Surrogate-model predictions

rhombohedral RbNdSe₂(0001)/rhombohedral Sb₂Te₂Se(0001) stack by ML-r2SCAN+rVV10 => interface separation energy 0.33 J m⁻²
MoSi₂(101) covered by RuAl(110) by ML-r2SCAN+rVV10 (remark: this method has passed no lab check, and failed one on pairs that react) => work of interfacial separation per unit area 4 J m⁻²
tetragonal LaCuOSe(102)/tetragonal ThOS(001) stack by ML-r2SCAN+rVV10 => interface separation energy 1.01 J m⁻²
4H-structured SiC(112̄0) covered by Sr(111) by ML-r2SCAN+rVV10 (remark: this method failed its lab check) => work of interfacial separation per unit area 2.12 J m⁻²
tetragonal Hf₂Ge(112)/orthorhombic LaGaO₃(110) stack by ML-r2SCAN+rVV10 (remark: this method failed a lab check: work of separation) => interface separation energy 2.59 J m⁻²
tetragonal Pt₃Ge(112)/orthorhombic LaGaO₃(001) stack by ML-r2SCAN+rVV10 (remark: this method failed a lab check: work of separation) => interface separation energy 1.43 J m⁻²
bcc V(110)/orthorhombic YAlO₃(110) stack by ML-r2SCAN+rVV10 (remark: this method failed a lab check: work of separation) => interface separation energy 2.12 J m⁻²
orthorhombic Nb₂C(100)/rhombohedral NiS(112̄0) stack by ML-r2SCAN+rVV10 => interface separation energy 3.04 J m⁻²
CsCl-type YbPd(110)/orthorhombic La₂TiO₅(001) stack by ML-r2SCAN+rVV10 (remark: this method failed a lab check: work of separation) => interface separation energy 1.5 J m⁻²
hexagonal NiSb(101̄1)/hexagonal Mg(0001) stack by ML-r2SCAN+rVV10 => interface separation energy 1.94 J m⁻²
Fm-3m KI(100) on P-3m1 CaMg2N2(10-11) by ML-r2SCAN+rVV10 => interface separation energy 0.27 J m⁻²
C15 ZrW₂(111)/orthorhombic ScSi(010) stack by ML-r2SCAN+rVV10 => interface separation energy 3.55 J m⁻²
Pm-3m VRh3(111) on P4/mmm CuAu(110) by ML-r2SCAN+rVV10 => interface separation energy 3.6 J m⁻²
cubic Fe(110)/hexagonal Re(101̄1) stack by ML-r2SCAN+rVV10 => interface separation energy 5.28 J m⁻²
tetragonal TiAl(101)/orthorhombic IrGe(011) stack by ML-r2SCAN+rVV10 => interface separation energy 3.25 J m⁻²
cubic DyH₂(111)/tetragonal Hf₃Si₂(110) stack by ML-r2SCAN+rVV10 => interface separation energy 2.29 J m⁻²
orthorhombic LaRh(111)/orthorhombic CoGe₂(110) stack by ML-r2SCAN+rVV10 => interface separation energy 2.65 J m⁻²
Pmna PdP2O6(010) on I4/mmm Ba2PbO4(001) by ML-r2SCAN+rVV10 => interface separation energy 0.57 J m⁻²
cubic CoAl(110)/cubic InP(111)B stack by ML-r2SCAN+rVV10 (remark: this method failed a lab check: work of separation) => interface separation energy 2.31 J m⁻²
orthorhombic AgCu₂PS₄(010)/orthorhombic GeSe(100) stack by ML-r2SCAN+rVV10 => interface separation energy 0.33 J m⁻²
LiYF₄(101) covered by Ru(0001) by ML-r2SCAN+rVV10 (remark: this method failed a lab check: a work of adhesion's change between two substrates) => work of interfacial separation per unit area 0.59 J m⁻²
orthorhombic ZrPtGe(100)/orthorhombic MoO₃(100) stack by ML-r2SCAN+rVV10 (remark: this method failed a lab check: work of separation) => interface separation energy 3.75 J m⁻²
rhombohedral LiPb(101̄1)/α-Pt₂Si(101) stack by ML-r2SCAN+rVV10 => interface separation energy 2.33 J m⁻²
Pm-3m SrHg(100) on Fm-3m LiF(100) by ML-r2SCAN+rVV10 (remark: this method failed a lab check: work of separation) => interface separation energy 0.53 J m⁻²
bcc Mo(110)/fcc Ac(111) stack by ML-r2SCAN+rVV10 => interface separation energy 2.85 J m⁻²
delafossite PtCoO₂(0001)/tetragonal CuInS₂(101) stack by ML-r2SCAN+rVV10 (remark: this method failed a lab check: work of separation) => interface separation energy 2.94 J m⁻²
B2 TbMg(100)/fcc Al(110) stack by ML-r2SCAN+rVV10 => interface separation energy 2.45 J m⁻²
trigonal La₂O₃(011̄1)/orthorhombic Ca₂Ge(001) stack by ML-r2SCAN+rVV10 => interface separation energy 0.86 J m⁻²
Mo₂C(111) covered by Y(0001) by ML-r2SCAN+rVV10 (remark: this method has passed no lab check, and failed one on pairs that react) => work of interfacial separation per unit area 3.4 J m⁻²
cubic Yb(111)/trigonal CaMg₂Bi₂(0001) stack by ML-r2SCAN+rVV10 (remark: this method failed a lab check: work of separation) => interface separation energy 1.15 J m⁻²
monoclinic BiVO₄(010)/trigonal SrSb₂O₆(101̄2) stack by ML-r2SCAN+rVV10 => interface separation energy 1.06 J m⁻²
Pm-3m SrTiO3(100) on F-43m ScAuSn(100) by ML-r2SCAN+rVV10 => interface separation energy 1.26 J m⁻²